Estimates for ideal, clean interfaces

Formula  Theory  Remark  Work of interfacial separation [J/m^2]
I41md tantalum phosphide (103) on top of P63mc cadmium selenide (10-10)  estimated r2SCAN+rVV10  this method failed a lab check: work of separation  0.66
P63/mmc Ti2AlC(0001) on P-43m Cu3NbS4(110)  estimated r2SCAN+rVV10  this method failed a lab check: work of separation  2.57
Pm-3m thorium monotelluride (111) on top of P63/mmc lanthanum(0001)  estimated r2SCAN+rVV10  -  1.77
Pm-3m TiRe(111) on top of Fm-3m titanium nitride (100)  estimated r2SCAN+rVV10  -  3.13
P63/mmc vanadium aluminum carbide (0001) on top of P21/m niobium triselenide (001)  estimated r2SCAN+rVV10  -  3.17
Pa-3 ruthenium disulfide (100) on top of Pnma strontium hafnate (010)  estimated r2SCAN+rVV10  -  1.1
Cmcm TaB(111) on Immm Ti3B4(001)  estimated r2SCAN+rVV10  -  3.68
Fm-3m Ar(110) on Fm-3m SnTe(110)  estimated r2SCAN+rVV10  -  0.13
Pm-3m YB6(110) on Imma Zn2SnO4(001) [spinel (100)]  estimated r2SCAN+rVV10  this method failed a lab check: work of separation  2.5
Pm-3m LaB6(111) on Pm-3m RuAl(110)  estimated r2SCAN+rVV10  -  2.81
P63/mmc palladium monotelluride (10-10) on top of Pnma lanthanum lutetium oxide (001)  estimated r2SCAN+rVV10  this method failed a lab check: work of separation  0.87
Fm-3m platinum(100) on top of Fm-3m lithium hydride (100)  estimated r2SCAN+rVV10  this method failed a lab check: work of separation  3.24